Q: What does ML-r2SCAN meta-GGA give for CrMnNi (I4mm)?
A: The interband imaginary permittivity ε″ at 0.5 eV is 26.4.

Task: estimate the ML-r2SCAN meta-GGA result for Ti3Ni2Zn3 (R-3m).
Answer: interband imaginary permittivity ε″ at 0.5 eV 70

Q: What does ML-r2SCAN meta-GGA give for Ta2Ni2Pt (I4/mmm)?
A: The interband imaginary permittivity ε″ at 0.5 eV is 41.6.

Task: estimate the ML-r2SCAN meta-GGA result for Mg4Pd2Sn3 (C2/m).
Answer: interband imaginary permittivity ε″ at 0.5 eV 74

Task: estimate the ML-r2SCAN meta-GGA result for Sc3Mg6Ag (P21/m).
Answer: interband imaginary permittivity ε″ at 0.5 eV 95

Q: What does ML-r2SCAN meta-GGA give for YMg4Zn4 (P42/nmc)?
A: The interband imaginary permittivity ε″ at 0.5 eV is 102.

Q: What does ML-r2SCAN meta-GGA give for LaRhGe2Si (I4mm)?
A: The interband imaginary permittivity ε″ at 0.5 eV is 33.7.

Q: What does ML-r2SCAN meta-GGA give for Sc3AlZn3Pt2 (Imm2)?
A: The interband imaginary permittivity ε″ at 0.5 eV is 73.

Task: estimate the ML-r2SCAN meta-GGA result for ZrPd7Al2 (I4/mmm).
Answer: interband imaginary permittivity ε″ at 0.5 eV 31.9

Task: estimate the ML-r2SCAN meta-GGA result for GaFeCo3Mo2 (Cm).
Answer: interband imaginary permittivity ε″ at 0.5 eV 73

Task: estimate the ML-r²SCAN+rVV10 result for La4ZrVSe2 (P2/m).
Answer: interband imaginary permittivity ε″ at 0.5 eV 45.2

Q: What does ML-r2SCAN meta-GGA give for Ba2SrCaIr (P4/mmm)?
A: The interband imaginary permittivity ε″ at 0.5 eV is 37.0.

Task: estimate the ML-r2SCAN meta-GGA result for Y2HfIr4Ge3 (P-4m2).
Answer: interband imaginary permittivity ε″ at 0.5 eV 39.3

Task: estimate the ML-r2SCAN meta-GGA result for Cu6Be2Si3 (Ibam).
Answer: interband imaginary permittivity ε″ at 0.5 eV 74

Q: What does ML-r2SCAN meta-GGA give for YCd3 (Pm-3m)?
A: The interband imaginary permittivity ε″ at 0.5 eV is 42.4.

Q: What does ML-r2SCAN meta-GGA give for LuH2 (Fm-3m)?
A: The interband imaginary permittivity ε″ at 0.5 eV is 5.1.

Q: What does ML-r2SCAN meta-GGA give for Y2Sc6Te2Pd9 (I4/mmm)?
A: The interband imaginary permittivity ε″ at 0.5 eV is 68.

Task: estimate the ML-r2SCAN meta-GGA result for Ho6Ti3Ga2Se7 (Pmm2).
Answer: interband imaginary permittivity ε″ at 0.5 eV 27.9

Q: What does ML-r2SCAN meta-GGA give for NbCrCo2 (P4/mmm)?
A: The interband imaginary permittivity ε″ at 0.5 eV is 41.3.

Task: estimate the ML-r2SCAN meta-GGA result for ReRuB4 (Pbam).
Answer: interband imaginary permittivity ε″ at 0.5 eV 32.0

Q: What does ML-r2SCAN meta-GGA give for La6ScZn11Cu2Ag24 (P-4m2)?
A: The interband imaginary permittivity ε″ at 0.5 eV is 122.

Task: estimate the ML-r2SCAN meta-GGA result for Ba2PtHgIn4 (Amm2).
Answer: interband imaginary permittivity ε″ at 0.5 eV 55

Q: What does ML-r2SCAN meta-GGA give for CaAgGe2Sn (Imm2)?
A: The interband imaginary permittivity ε″ at 0.5 eV is 39.2.

Q: What does ML-r2SCAN meta-GGA give for Mg3Si2Sn4 (P63/mmc)?
A: The interband imaginary permittivity ε″ at 0.5 eV is 58.